Learned estimates of DFT results (not calculations).

PtSeCl in P42/mmc, no. 131 by ML-r²SCAN -> rms Fermi velocity 9.7 ×10⁵ m/s
BaLaZn in Cmcm by ML-r²SCAN -> rms Fermi velocity 3.41 ×10⁵ m/s
TaCoAu2 in Amm2, no. 38 by ML-r²SCAN -> rms Fermi velocity 2.81 ×10⁵ m/s
Pt2BiZn3 in P4/mmm by ML-r²SCAN -> rms Fermi velocity 9.2 ×10⁵ m/s
ZrAu2Ga3 in P6/mmm, no. 191 by ML-r²SCAN -> rms Fermi velocity 6.79 ×10⁵ m/s
Ca3TiGa3Ag2Ir4 in Pmma, no. 51 by ML-r²SCAN -> rms Fermi velocity 3.82 ×10⁵ m/s
Y3InSn4 in Fmm2 by ML-r²SCAN -> rms Fermi velocity 5.32 ×10⁵ m/s
Mg5Ga11FeRu2Au in P4/mmm, no. 123 by ML-r²SCAN -> rms Fermi velocity 4.90 ×10⁵ m/s
Ta2VAl in P42/mmc, no. 131 by ML-r²SCAN -> rms Fermi velocity 2.24 ×10⁵ m/s
YPd2Ga2 in I4/mmm, no. 139 by ML-r²SCAN -> rms Fermi velocity 6.28 ×10⁵ m/s
Ba2AgGa3 in R3m, no. 160 by ML-r²SCAN -> rms Fermi velocity 4.43 ×10⁵ m/s
Y5Al2Mg5 in C2/m, no. 12 by ML-r²SCAN -> rms Fermi velocity 2.89 ×10⁵ m/s
Zr8Cr2Ge2O in P-4m2, no. 115 by ML-r²SCAN -> rms Fermi velocity 1.81 ×10⁵ m/s
ZrBi in P4/nmm, no. 129 by ML-r²SCAN -> rms Fermi velocity 5.57 ×10⁵ m/s
Ni3CrSe2B2 in Cmm2, no. 35 by ML-r²SCAN -> rms Fermi velocity 2.31 ×10⁵ m/s
Mg2MnGe2 in P4/mbm, no. 127 by ML-r²SCAN -> rms Fermi velocity 5.34 ×10⁵ m/s
YZn7Si5 in Imm2, no. 44 by ML-r²SCAN -> rms Fermi velocity 6.94 ×10⁵ m/s
CuPt2O6 in Pnnm, no. 58 by ML-r²SCAN -> rms Fermi velocity 1.26 ×10⁵ m/s
Na4AgAu in P-4m2, no. 115 by ML-r²SCAN+rVV10 -> rms Fermi velocity 8.2 ×10⁵ m/s
Pt3Au2As in P-3m1, no. 164 by ML-r²SCAN -> rms Fermi velocity 7.15 ×10⁵ m/s
Y4Sb8Pt21Cl7 in I-4m2, no. 119 by ML-r²SCAN -> rms Fermi velocity 3.50 ×10⁵ m/s
Zr2CuGe3 in Amm2, no. 38 by ML-r²SCAN -> rms Fermi velocity 5.08 ×10⁵ m/s
Sc5MnPt6 in Immm, no. 71 by ML-r²SCAN -> rms Fermi velocity 6.36 ×10⁵ m/s
BeVSeS2 in P-6, no. 174 by ML-r²SCAN -> rms Fermi velocity 1.99 ×10⁵ m/s